Estimates, from a fitted model

For each compound: ML-estimated direct band gap [eV]; ML-estimated high-frequency dielectric constant; ML-estimated highest phonon frequency [cm⁻¹]; ML-estimated Young's modulus [GPa]; ML-estimated dielectric constant
Pb₀.₅Ba₀.₅Ti₀.₉₉₅Mn₀.₀₀₅O₃ (P4mm), 3.54, 5.7, 733, 149, 370
Ca₄Zr₂CdAs₆, 0.99, 11.3, 284, 87, 26
NbGeTe₃, 0.63, 19.7, 284, 57, 27
BaAl2S4, 4.73, 4.20, 525, 53, 9
Na12Mg2Tl2SnSe11, 2.58, 4.67, 275, 32.9, 11
CdTmCuSe3 (Cmcm), 2.08, 7.2, 204, 60, 14
Ga₂NiSe₄, 1.17, 8.2, 309, 54, 11
Cs₂AgBiI₅Br, 2.06, 5.4, 154, 20.9, 13